ML-DD-RSH-CAM gives Ca incorporated on the Au sublattice in Au<sub>2</sub>(SeO<sub>3</sub>)<sub>2</sub>(SeO<sub>4</sub>) (Cmc2<sub>1</sub>) (remark: further charges may be stable) a trap level E<sub>t</sub> − E<sub>v</sub> (1+/0) of 1.3 eV.
ML-r2SCAN+rVV10 with HSE06 band edges gives the Ti<sub>2</sub>GaN(0001) [P6<sub>3</sub>/mmc]/Ge<sub>2</sub>As<sub>2</sub>Te<sub>5</sub>(0001) [P-3m1] interface (remark: this method failed a lab check) a Schottky barrier height for electrons of -0.1 eV.
ML-r2SCAN+rVV10 gives Sb<sub>2</sub>Te<sub>3</sub> monolayer/ZrTe<sub>2</sub> an unrelaxed W<sub>sep</sub> of 0.3 J m-2.
ML-HSE06 + SOC predicts that the interface of In<sub>0.5625</sub>Al<sub>0.4375</sub>As<sub>0.6875</sub>Sb<sub>0.3125</sub> with Zn<sub>0.375</sub>Cd<sub>0.3125</sub>Mg<sub>0.3125</sub>Se (substrate: InAs(110)) (remark: this method failed a lab check) has a conduction band offset ΔE<sub>c</sub> (positive if lower in In<sub>0.5625</sub>Al<sub>0.4375</sub>As<sub>0.6875</sub>Sb<sub>0.3125</sub>) of -0.1 eV.
ML-r2SCAN+rVV10 with HSE06 band edges predicts that the CrB(010) [Cmcm]/AlInP<sub>2</sub>(112) [P-4m2] [zincblende (110)] interface, coincidence cell 3 (remark: this method failed a lab check) has a Schottky barrier height for electrons of 1.0 eV.
ML-r2SCAN gives ScNbO3 (Pbca) a conduction-band effective mass of 3 m0.
ML-r2SCAN gives a Sc<sub>2</sub>OsTm(111) slab (Fm-3m) an E<sub>vac</sub> − E<sub>F</sub> of 2.9 eV.
ML-r2SCAN with hybrid band edges predicts that amorphous Ta0.9Al0.1O2.4 on InP (remark: a learned potential made the glass; this method failed a lab check) has a conduction band offset ΔE<sub>c</sub> (positive if lower in InP) of 1.9 eV.